Estimates, from a fitted model

# ML-estimated formation enthalpy [eV atom⁻¹]; ML-estimated modulus of compression [gigapascals]; ML-estimated melting point [kelvins]; ML-estimated maximum zone-centre phonon frequency [cm⁻¹]
CuHgBr4 -0.55 14.0 520 260
CoSc3Li10F22 -3.4 57 1000 650
Cs3I2 -1.5 9.7 790 79
Fe2GeO4F2 -2.0 115 1300 850
OsSe3 (space group #136) -0.32 58 1200 280
NiCa -0.10 49.3 1000 240
BaAs -1.2 35.8 1500 210
Bi4K2SO10 -1.6 38.1 1100 980
SbSn2 -0.07 48.2 580 120
Ho0.05Li16.37Si4 (space group #63) -0.23 28.0 960 450
SrH2Cl2O7 (space group C2/c) -0.9 31.3 570 1900
RbBrCl2 -1.2 9.9 430 320
CsH2 -0.27 8.6 600 1300
Fe2O4Pb -1.5 72 1500 760
Bi8TeRuAu4O22 -1.0 70 1100 750
Cl5Zr -1.9 10.3 520 420
Na3SeI -1.3 21.1 1100 190
MgAl -0.03 52 880 300
ScCdBr2Cl3 -1.8 18.9 790 340
Tl4K6S3O18 -1.6 46.3 1000 1100
Sb2FeS6 (space group P42/mnm) -0.31 40.3 890 400
In3AlAsP3 -0.43 71 1300 400
Pb2S3 -0.36 33.6 930 350
LiFe2S4 (space group Fd-3m) -0.73 56 1100 410